Cu2Ca7O9 (space group P-1), (011) surface, from the bulk band edges; ML-DFT-r2SCAN; electron affinity: 2.14 eV
rhombohedral Cd2In2Se5 (space group R3m, no. 160), (10-17) face, from the bulk band edges; ML-r2SCAN+rVV10; electron affinity: 5.18 eV
tetragonal MgCdHg2S4 (space group I-42m, no. 121), (1 0 2) face, from the bulk band edges; ML-DFT-HSE06; electron affinity: 4.91 eV
monoclinic tristrontium tungstate (space group P2_1/c, no. 14), (2 1 1) face, from the bulk band edges; ML-DFT-r2SCAN; electron affinity: 2.51 eV
trigonal SrGeIrO6 (space group P312, no. 149), (10-11) face, from the bulk band edges; ML-r2SCAN+U; electron affinity: 5.51 eV
tetragonal Na2SeI6 (space group P4/mnc, no. 128), (0 0 1) face, from the bulk band edges; ML-r2SCAN+rVV10; electron affinity: 4.73 eV
Y3BO3N2 (space group Pnma), (001) surface, from the bulk band edges; ML-DFT-r2SCAN; electron affinity: 2.02 eV
triclinic IrP3O9 (space group P-1, no. 2), (-1 1 1) face, from the bulk band edges; ML-DFT-HSE06; electron affinity: 4.26 eV
monoclinic Mg2Si2AsP3 (space group C2, no. 5), (3 0 -1) face, from the bulk band edges; ML-DFT-r2SCAN; electron affinity: 4.01 eV
monoclinic ordered Si0.75Sn0.25O2 (space group P2, no. 3), (1 1 0) face, from the bulk band edges; ML-DFT-HSE06; electron affinity: 3.81 eV
monoclinic Ba3SrNi2Te6 (space group C2/m, no. 12), (5 1 2) face, from the bulk band edges; ML-DFT-HSE06; electron affinity: 3.20 eV
tetragonal HNbWO6 (space group P-42_1m, no. 113), (1 0 0) face, from the bulk band edges; ML-DFT-HSE06; electron affinity: 5.32 eV
monoclinic La4TiO4Se4 (space group C2/m, no. 12), (0 1 0) face, from the bulk band edges; ML-DFT-HSE06; electron affinity: 4.11 eV
orthorhombic AgAlTeSe (space group I2_12_12_1, no. 24), (0 1 1) face, from the bulk band edges; ML-r2SCAN+rVV10; electron affinity: 4.16 eV
AgZnAlS3 (space group Cm), (010) surface, from the bulk band edges; ML-DFT-HSE06; electron affinity: 3.66 eV
orthorhombic ordered Zn0.75Mg0.25O (space group Pmn2_1, no. 31), (0 1 0) face, from the bulk band edges; ML-DFT-HSE06; electron affinity: 4.03 eV